Rough figures, taken from calculations and perturbed at random

[approximate HSE06] monoclinic Ga2O3, nitrogen-gallium pair (N_O–Ga_i): binding energy (positive if they attract) (N_O(-1) + Ga_i(+3) → N_O–Ga_i(+2)) = 2.55 eV
[approximate HSE06] wurtzite AlN in P63mc, Ge on Al's site next to Ge on Al's site: binding energy (positive if they attract) (between neutral defects) = 2.12 eV
[approximate HSE06] 4H-SiC in P63mc, aluminum-beryllium pair (Al_Si–Be_Si): binding energy (positive if they attract) (Al_Si(-1) + Be_Si(0) → Al_Si–Be_Si(-1)) = 0.3 eV
[approximate HSE06] h-BN, carbon-vacancy pair (C_N–V_N) (remark: C_N–v_N(-1) has rearranged away from the named sites): binding energy (positive if they attract) (Fermi level at the conduction band's bottom) = -0.01 eV